Task: estimate the ML-HSE06 on a learned potential's paths result for Zn migration by the interstitial mechanism in Pa4Zn3Cd3O16 in C2/c (charge: 2, path: the easiest).
Answer: diffusion energy barrier 0.68 eV

Task: estimate the ML-RPBE result for the (0 1 0) Zn2GaAsS2 surface in #36.
Answer: energy of nitrogen adsorption with the revised Perdew–Burke–Ernzerhof (RPBE) functional 2.11 eV

Task: estimate the ML model of a dielectric-dependent hybrid + spin-orbit coupling result for a Ca0.5Pb0.5TiO3/La0.5Y0.5ScO3 heterostructure, strained to SrTiO3 (001) (remark: this method failed a lab check).
Answer: CBO (La0.5Y0.5ScO3 − Ca0.5Pb0.5TiO3) 2.74 eV

Task: estimate the ML-r2SCAN result for Al and Ta on each other's sites in Ba4AlTaO8 in #65 (charge: 0).
Answer: formation energy of a pair of neighbouring anti-site defects 0.75 eV

Q: What does ML-r2SCAN with HSE06 band edges give for an indium atom occupying a zinc lattice site in zinc(II) oxide (ZnO) in #186 (in the growth that favours it most) (remark: further charges may be stable)?
A: The E_form (E_F at midgap) is -0.68 eV.

Q: What does ML-r2SCAN+rVV10 with HSE06 band edges give for the LuS (100)/Sr3GeO (100) interface (remark: this method failed a lab check)?
A: The Schottky barrier to the conduction band is 0.76 eV.

Q: What does ML-HSE06 give for BaNi2F6 in #162?
A: The clamped-ion dielectric permittivity ε(∞) is 2.19.

Task: estimate the ML-HSE06 result for Ba3Cr2O in #63.
Answer: formation energy from the elements -0.73 eV atom⁻¹